Values estimated by a neural network for materials that may not exist (not simulated directly).

Compound	Space group	Functional	Remark	top zone-centre optical mode [cm⁻¹]
PtGe₁₁O₂₄	#15	ML-r2SCAN meta-GGA	without LO-TO splitting	853
Mn₁₂Pt₄N	#10	ML-r2SCAN meta-GGA	without LO-TO splitting	426
Sn5GeS4	I4/m	ML-r2SCAN meta-GGA	without LO-TO splitting	188
SrSc₂S₄	#62	ML-r2SCAN meta-GGA	without LO-TO splitting	380
SrMgZr₇O₁₆	#1	ML-PBE0	without LO-TO splitting	770
CaCrSi₂O₆	#15	ML-r²SCAN+rVV10	without LO-TO splitting	1053
Sr₃Cr₂MoO₉	#6	ML-r²SCAN+U	without LO-TO splitting	826
C₃₂H₂₆N₂O₄	#2	ML-r2SCAN meta-GGA	without LO-TO splitting	3162
CaZn₃Ge₄O₁₂	#204	ML-r2SCAN meta-GGA	without LO-TO splitting	747
Y4AgBiS8	R3m	ML-r²SCAN+rVV10	without LO-TO splitting	334
Ca₃Mn₅O₁₃	#1	ML-r2SCAN meta-GGA	without LO-TO splitting	712
FeP₃	#2	ML-r2SCAN meta-GGA	without LO-TO splitting	519
CsLaCu₂B₂Se₆	#147	ML-HSE06 hybrid DFT	without LO-TO splitting	740
Be₄Se₃Te	#215	ML-r2SCAN meta-GGA	without LO-TO splitting	567
SrAgPdF6	P21/c	ML-r²SCAN+U	without LO-TO splitting	508
CaPdSi₂	#160	ML-r2SCAN meta-GGA	without LO-TO splitting	405
MgRh₂O₄	#227	ML-r2SCAN meta-GGA	without LO-TO splitting	626
AgC₄N₃	#46	ML-r²SCAN+rVV10	without LO-TO splitting	2347
HoCuS₂	#62	ML-r2SCAN meta-GGA	without LO-TO splitting	368
RhSe10N2H8F3	I222	ML-r²SCAN+rVV10	without LO-TO splitting	3328
SrPdIrO₆	#149	ML-r2SCAN meta-GGA	without LO-TO splitting	682
Li₅Mn₆O₁₆	#155	ML-PBEsol+U	without LO-TO splitting	719
CaSc₂O₄	#62	ML-r2SCAN meta-GGA	without LO-TO splitting	684
TlGaO₃	#194	ML-r2SCAN meta-GGA	without LO-TO splitting	653
Sr₆ZnCdTe₈	#14	ML-r2SCAN meta-GGA	without LO-TO splitting	172
BiNbO4	I41/a	ML-HSEsol	without LO-TO splitting	829
SrBaBiF	#129	ML-r²SCAN+rVV10	without LO-TO splitting	222
CaMnSiS₄	#63	ML-r²SCAN+rVV10	without LO-TO splitting	550
Ca₅Si₄Ag₁₀Sn₆	#12	ML-r2SCAN meta-GGA	without LO-TO splitting	336
TbAuGa	#186	ML-r2SCAN meta-GGA	without LO-TO splitting	184
YSnF₇	#14	ML-r2SCAN meta-GGA	without LO-TO splitting	642
NaGeB₃	#205	ML-r2SCAN meta-GGA	without LO-TO splitting	998